crystal	symmetry	method	mean electron effective mass [electron masses]
triclinic C₁₄H₁₈F₂N₆O₆	P1̄	ML-r²SCAN+rVV10	6.9
trigonal HgTlPuO₆	P3̄1c	ML-r²SCAN+U	2.05
monoclinic PbMo₂F₁₀	C2	ML-r²SCAN+U	10.5
Ca7SnN6	Ibam	ML-r²SCAN	0.33